ML estimates for possibly hypothetical materials (not calculations):

At the ML-r²SCAN level, orthorhombic K2LiVO4 [Cmc21, #36] shows an ε∞ of 2.70.

At the ML-r2SCAN+U and HSE06 level, orthorhombic chromium(II) bromide (CrBr2) [Pnnm, #58] shows an ε∞ of 3.72.

According to ML-r2SCAN and r2SCAN+rVV10, monoclinic Bi2Hg3Se2Br8 [C2/m, #12] has an ε∞ of 5.64.

At the ML-r²SCAN level, monoclinic phosphorus pentoxide (P2O5) [P21/m, #11] shows an ε∞ of 2.60.

At the ML-HSE06 level, tetragonal CaRuO4 [I41/a, #88] shows an ε∞ of 4.36.

According to ML-r²SCAN, triclinic Y4Cu6MnS10 [P-1, #2] has an ε∞ of 8.1.

At the ML-HSE06 level, BaYNaF6 [P-31c] shows an ε∞ of 1.95.

According to ML-r2SCAN and HSE06, monoclinic Ca2W3O8 [Cm, #8] has an ε∞ of 5.02.

According to ML-r²SCAN, tetragonal Sr2SO5 [I4cm, #108] has an ε∞ of 2.78.

According to ML-r²SCAN, β-cesium sulfate has an electronic contribution to the dielectric constant from r2SCAN of 2.48.

At the ML-HSE06 level, tetragonal In2MoO6 [P42/mnm, #136] shows an ε∞ of 5.19.

At the ML-HSE06 level, orthorhombic CeTh7O16 [Fmmm, #69] shows an ε∞ of 4.47.